## Ni3HfZr2N6 (C2/m)
ML-r²SCAN results
valence-band hole effective mass: 0.93 m_e

## (001)-oriented SrGa₄ surface (I4/mmm, No. 139)
ML-r²SCAN results
surface energy: 0.95 J/m2

## AlGa2Mo9N15 (Immm)
ML-r²SCAN results
shear modulus G: 166 GPa

## Ga₂SiSe (I-42d, No. 122), N incorporated on the Se sublattice
ML-HSE06 results
remark: further charges may be stable
acceptor ionization energy (0/-): 0.00 eV

## amorphous Ta67Bi19Al7Mo7 oxide
ML-r2SCAN+rVV10 results
remark: a learned potential made the glass
density (d): 7.40 g/cm³

## Na₈Li₄Sc₃GaSb₈ (P2₁, No. 4)
ML-r²SCAN results
predicted VBM–CBM gap: 0.99 eV

## CH2N4O (P41212), (103) surface, from the bulk band edges
ML-HSE06 results
VBM depth below vacuum: 7.75 eV

## C₂₂H₁₆O (P-1, No. 2)
ML-HSE06 results
predicted VBM–CBM gap: 3.07 eV

## GaN(000-1) with a Ca₅Ge₃ overlayer
ML-r2SCAN with HSE06 band edges results
remark: this method failed a lab check
φBn: 1.37 eV

## amorphous SiO₂–HfO₂ dielectric stack incorporating a layer of Sc–Ga–O with cation fractions of 75% Sc and 25% Ga
ML-r²SCAN results
remark: a learned potential made the glass; this method failed a lab check; the HfO2 is largely crystalline
threshold voltage shift: -0.092 V

## Rb₂Zn₃Mo₆O₁₆ (P-3m1, No. 164)
ML-r²SCAN results
remark: without LO-TO splitting
highest Γ-point phonon frequency: 832 cm⁻¹

## (001)-oriented Mg₁₈Al₃Ga₃₀Ru₆Au₁₀ surface (Pm, No. 6)
an ML model of the study of adsorption in HSE06+D4 (starting from r2SCAN's structures) results
sulfur adsorption energy E_ads at the HSE06-D4 level: -1.45 eV

## a-SiO₂/a-HfO₂ interface with B–Ca oxide interlayer (cation ratio 50:50, total cation dose 10.9×10¹⁴ cm⁻²)
ML-r²SCAN results
remark: a learned potential made the glass; this method failed a lab check; the HfO2 is largely crystalline
threshold voltage shift: -0.605 V

## ReSbO₆ (P4/mmm, No. 123), Re/Sb site exchange, charge: 0
ML-r²SCAN results
E_f (close antisite pair): 2.15 eV

## ordered In₀.₂₅Al₀.₇₅P (P-43m, No. 215), Rh incorporated on the Al sublattice
an ML model of the study of a defect (r2SCAN, against HSE06's band edges) results
remark: further charges may be stable
ΔEf of the defect at midgap under optimal growth conditions for its formation: 2.57 eV

## Ba₂VPt (R3m, No. 160)
ML-r2SCAN+rVV10 results
plasma frequency ωp: 2.00 eV